Properties predicted by machine learning for possibly hypothetical materials

When GdOSi (space group Pnma) is calculated with ML-r2SCAN, the phonon-limited resistivity at 300 K is 54 μΩ cm.
When BiP7O19 (space group P-6c2) is calculated with ML-r2SCAN, the electronic permittivity by r2SCAN is 2.70.
When Ti4VIr5 (space group P4/mmm) is calculated with ML-r2SCAN, the bulk modulus is 246 GPa.
We ran an ML model of a dielectric-dependent hybrid + spin-orbit coupling on the Ba0.5Sr0.5HfO3–La0.5Bi0.5In0.5Y0.5O3 heterointerface on Ba0.5Pb0.5Hf0.25Sn0.75O3(001) (remark: this method failed a lab check) and found that its hole barrier from the first layer into the second is -1.14 eV.
We ran ML-r2SCAN on ZrTi2Nb (space group Pmm2) and found that its shear modulus is 30.6 GPa.
We ran ML-r2SCAN with HSE06 band edges on Ir incorporated on the Nb sublattice (Ir_Nb) in CaNb2O6 (space group Pbam) (remark: further charges may be stable) and found that its transition level above valence band (0/-1) is 2.11 eV.
We ran ML-r2SCAN on Ir on CdS(0001) and found that its interface energy is 1.52 J/m².
When Y12Sc8Cu7Au (space group R3m) is calculated with ML-r2SCAN, the estimated band gap is 0.00 eV.
We ran ML-r2SCAN on the (11-20) surface plane of K2GeSi3O9 (space group P6_3/m) and found that its ionization energy is 6.36 eV.
We ran ML-r2SCAN on Li in Cu at 650 K and found that its free energy of segregation to grain boundaries is -0.24 eV.
When ML MoS2 supported on Cu(100) is calculated with ML-r2SCAN+rVV10 with HSE06 band edges (remark: this method failed a lab check), the electron barrier is 0.57 eV.
We ran ML-r2SCAN+rVV10 on C18H26Lu2N2O20 (space group P-1) and found that its mean electron mass is 9.6 m_e.